Compound & Symmetry & Case & Theory & Remark & Result \\
\hline
Ga2Ni10P5Pd6 & P-1 & - & ML-r2SCAN meta-GGA & - & elastic shear modulus 52 GPa \\
Cu3Au(111)/YVO4(110) interface & - & - & ML-r2SCAN+rVV10 with HSE06 band edges & - & n-type SBH 0.38 eV \\
Ge7Ni2 & Cmcm & - & ML-r2SCAN, quasi-harmonic to first order & - & r2SCAN-calculated average linear thermal expansivity at room temperature 13.0 ×10⁻⁶ K⁻¹ \\
ML MoSSe (Se side down)/Td-MoTe2 & - & - & ML-r2SCAN+rVV10 & - & work of adhesion W_adh for rigid separation 0.27 J m-2 \\
NbW3 on 3C-SiC(001) & - & - & ML-r2SCAN meta-GGA & - & areal energy density of the interface 2.25 J m-2 \\
LiMg2Al2PTe4 & P21 & terbium atom occupying a lithium lattice site & an ML model of the study of a defect (r2SCAN+rVV10, against HSE06's band edges) & further charges may be stable & defect formation energy for a midgap Fermi level, minimized over the allowed atomic chemical potentials 1.98 eV \\
Ti12V3WN16 & R-3m & - & ML-r2SCAN meta-GGA & - & ρ(300 K) 51 μΩ·cm \\
Im-3m Nb(110)/I-42m Cu2CdGeTe4(001) interface & - & - & ML-r2SCAN+rVV10 with HSE06 band edges & this method failed a lab check & n-type SBH 0.35 eV \\
Co3Zn11 & Immm & (011) surface & ML-r2SCAN meta-GGA & - & work function φ 4.29 eV \\
La2TiNbAl2Sn3 & P2/m & - & ML-r2SCAN meta-GGA & - & bulk modulus 81 GPa \\
ML HfS2/ZrTe2 & - & - & ML-r2SCAN+rVV10 with HSE06 band edges & this method failed a lab check & n-type SBH 0.29 eV \\
SeTi4Ga & F-43m & - & ML-r2SCAN meta-GGA & - & intraband plasma frequency 2.29 eV \\
Zr3Ge & P42/n & (110)-oriented surface & ML-RPBE & - & Cl adsorption energy (RPBE) -2.45 eV \\
FrYSc2Se7O21 & P-1 & - & ML-HSE06 hybrid DFT & - & electronic contribution to the dielectric constant 3.02 \\
Ag(111)/V-ended V3Si(111) interface & - & - & ML-r2SCAN+rVV10 & this method failed a lab check & work of interfacial separation per unit area 2.55 J m-2 \\
P63/mmc Ru(0001)/P21/c LaVO4(001) interface & - & - & ML-r2SCAN+rVV10 with HSE06 band edges & this method failed a lab check & n-type SBH 1.09 eV \\